Estimated by a model fitted to DFT

Formula & Symmetry & Case & Theory & Remark & Result \\
\hline
α-quartz SiO2 & P3221 & Al substituting for Si next to substitutional Lu on the Si sublattice & ML-estimated HSE06 & - & binding energy (positive if they attract) (Al_Si(-1) + Lu_Si(0) → Al_Si–Lu_Si(-1)) 0.56 eV \\
4H-SiC & - & Pd-on-C substitution and O on the C sublattice side by side & ML-predicted HSE06 & - & complex binding energy, O_C(+2) + Pd_C(0) → O_C–Pd_C(+2) 0.71 eV \\
zircon, ZrSiO4 & - & F at a site normally held by O with B at a site normally held by Zr as its nearest neighbour & ML-HSE06 & - & pair binding energy (B_Zr(0) + F_O(+1) → B_Zr–F_O(+1)) 0.91 eV \\
β-Ga2O3 & - & substitutional Ca on the Ga site adjacent to a single B atom replacing Ga & ML-HSE06 & - & fixed-charge binding energy for B_Ga(0) + Ca_Ga(-1) → B_Ga–Ca_Ga(-1) 0.42 eV \\
C & Fd-3m & Be occupying one C site in the first coordination shell of an extra Mn atom between lattice sites & ML-predicted HSE06 & shallow levels aren't counted & +2/+1 level relative to the VBM 0.28 eV \\
rutile GeO2 & P42/mnm & nearest-neighbor pair of an extra, interstitial Ni atom and a Sc_Ge substitution & ML-estimated HSE06 & - & fixed-charge binding energy (q = -1) 0.44 eV \\
monoclinic ZrO2 & - & Cd occupying one Zr site paired with Sr at a site normally held by Zr at nearest-neighbour distance & ML-predicted HSE06 & shallow levels aren't counted & -2/-4 ionization level above the VBM 2.13 eV \\
diamond cubic Si & Fd-3m & nearest-neighbor pair of a Cl_Si substitution and boron on the silicon site & ML-estimated HSE06 & - & binding energy, neutral complex from neutral partners 1.69 eV \\